All results below come from a machine-learned surrogate that estimates what the named method would give; none is a calculation or measurement. Some random noise has been added.

In the ML-estimated DFT-r2SCAN description of Bi on the Si sublattice at the interface of SiGe (100) with an overlayer of Sr5Si3 (remark: an idealized interface), the energy of segregation (dopant at the optimal interface site minus dopant in the semiconductor) is -1.8 eV.
Estimated impurity-modified work of separation for Sr (001)/TiC (001) with Mg at 2.50 monolayer coverage between film and substrate (remark: not checked against measurements) (ML-estimated DFT-r2SCAN): about 1.06 J/m².
ML-estimated DFT-HSE06 | a single Si atom replacing S and an added Fe atom on top of the layer in adjacent positions in the ML MoS2 lattice | pair binding strength (energy by which the neutral pair lies below its separate neutral constituents) | 2.5 eV
Property: relaxed film-substrate work of separation; system: the Cu3Au (111)/SrO (001) stack with 2/3 ML of P between the layers (remark: not checked against measurements); ML-estimated DFT-r2SCAN value: about 0.5 J/m².
The Eb for neutral defects (energy released on pairing) that ML-estimated DFT-HSE06 assigns to a phosphorus substitutional on oxygen paired with chlorine at an interstitial site in anatase (titanium(IV) oxide) is 2.69 eV.
The table lists the ML-estimated DFT-HSE06 binding energy (positive if they attract) (between neutral defects) for O on Ge's site next to vanadium on Ge's site in diamond-cubic Ge (Fd-3m) as about 2.5 eV.
For the interface between Ga (010) and MgF2 (100) containing B at 0.91 monolayer coverage (remark: not checked against measurements), ML-estimated DFT-r2SCAN gives the work of separation (relaxed, with the impurity staying on whichever surface gives the lower energy) as 0.08 J/m².
